Predictions of a model fitted to DFT for possibly hypothetical materials:

* Eu1 O3 Ti1 (I4/m, No. 87), carriers: holes: ML-HSE06 with spin-orbit coupling where it matters, averaged at 300 K, over all directions mean hole mass in HSE06 25 mₑ
* Ag2Zn2SiO5 (Cmcm): ML-r²SCAN hole mass 2.4 m_e
* Ba2Ti2Fe2TcO10 (C2/c): ML-r²SCAN+U hole mass 8 m_e
* Ag1 O4 S1 Tl1 (P6₃, No. 173): ML-r²SCAN hole mass 4 m_e